Surrogate-model predictions

compound & method & remark & work of separation [J/m²] \\
\hline
Al(110) on top of TiSi$_2$(001) (Fddd) & ML-predicted r²SCAN+rVV10 & - & 2.32 \\
CaTiO$_3$(010) on top of Na$_3$AgO$_2$(001) & ML-predicted r²SCAN+rVV10 & - & 1.65 \\
Pnma Ni2Ge(001) on Fm-3m KF(100) & ML-predicted r²SCAN+rVV10 & this method failed a lab check: work of separation & 0.62 \\
TaVO$_5$(100) on top of Ag$_3$PSe$_4$(110) & ML-predicted r²SCAN+rVV10 & - & 0.2 \\
Pnma Ir2Si(001) on I-42d CuGaS2(101) & ML-predicted r²SCAN+rVV10 & this method failed a lab check: work of separation & 1.72 \\
LaMg(100) on top of TiC(100) & ML-predicted r²SCAN+rVV10 & - & 2.13 \\
cubic C(111) on top of InSe(0001) (P6$_3$/mmc) & ML-predicted r²SCAN+rVV10 & - & 1.51 \\
BaSrTi$_2$O$_6$(110) [perovskite (100)] on top of PtP$_2$(100) & ML-predicted r²SCAN+rVV10 & - & 1.51 \\
CoAl(110) on Ta2Si(101) (CuAl2 structure) & ML-predicted r²SCAN+rVV10 & this method has passed no lab check, and failed one on pairs that react & 3.87 \\
TaGe$_2$(0001) on top of Cu$_3$Al(001) & ML-predicted r²SCAN+rVV10 & - & 3.1 \\
Cs$_2$O(0001) on top of BaMg$_2$P$_2$(0001) & ML-predicted r²SCAN+rVV10 & - & 0.26 \\
NaBr(110) on top of orthorhombic perovskite BaTiO$_3$(100) & ML-predicted r²SCAN+rVV10 & - & 0.8 \\
Nb$_3$Sn(110) on top of ScGe(001) & ML-predicted r²SCAN+rVV10 & - & 3.36 \\
P63/mmc RhTe(10-10) on P63/m Nb3Se4(10-10) & ML-predicted r²SCAN+rVV10 & - & 1.03 \\
I4/mmm TiH2(101) on P-3m1 HfS2(0001) & ML-predicted r²SCAN+rVV10 & this method failed a lab check: work of separation & 0.57 \\
P21/m Ir4Si5(001) on Ibam SiSe2(010) & ML-predicted r²SCAN+rVV10 & this method failed a lab check: work of separation & 0.53 \\
V$_3$B$_2$(100) on top of MgB$_2$(10$\bar{1}$1) & ML-predicted r²SCAN+rVV10 & - & 4.16 \\
Fm-3m Pt(111) on C2/m CoGe(100) & ML-predicted r²SCAN+rVV10 & - & 3.71 \\
NaRhO$_2$(0001) on top of MgPSe$_3$(0001) & ML-predicted r²SCAN+rVV10 & - & 0.58 \\
Ti$_4$O$_5$(001) on top of AgAlTe$_2$(101) & ML-predicted r²SCAN+rVV10 & this method failed a lab check: work of separation & 0.87 \\
TiS$_2$(0001) on top of Ba$_2$CaWO$_6$(101) & ML-predicted r²SCAN+rVV10 & - & 0.61 \\
P63/mmc Ti(10-11) on Pm-3m Ba3SnO(100) & ML-predicted r²SCAN+rVV10 & - & 1.98 \\
TiO$_2$(112) (I4$_1$/amd) on top of SrH$_2$(100) & ML-predicted r²SCAN+rVV10 & - & 1.48 \\
Pt(100) on top of ZnSnSb$_2$(100) & ML-predicted r²SCAN+rVV10 & this method failed a lab check: work of separation & 3.11 \\
Cr$_3$C(011) on top of triclinic HfZrO$_4$(001) [baddeleyite (001)] & ML-predicted r²SCAN+rVV10 & this method failed a lab check: work of separation & 2.71 \\
ZrB$_{12}$(111) on top of Rh(111) & ML-predicted r²SCAN+rVV10 & - & 5.86 \\
Fm-3m GeTe(100) on I-42d CdSiAs2(101) & ML-predicted r²SCAN+rVV10 & - & 0.38 \\
hexagonal NbN(10$\bar{1}$2) on top of Co$_2$FeAl(100) & ML-predicted r²SCAN+rVV10 & - & 4.67 \\
Pnma LaAsTe(001) on R-3m SnSb2Te4(0001) & ML-predicted r²SCAN+rVV10 & - & 0.55 \\
ScNbO$_4$(110) on top of Ba$_3$GeO(010) & ML-predicted r²SCAN+rVV10 & - & 1.45 \\
Cd(0001)/Li$_3$PO$_4$(110) & ML-predicted r²SCAN+rVV10 & this method failed a lab check: a work of adhesion's change between two substrates & 0.36 \\
Re(0001)/MgTiO$_3$(0001) & ML-predicted r²SCAN+rVV10 & this method failed a lab check: a work of adhesion's change between two substrates & 0.94 \\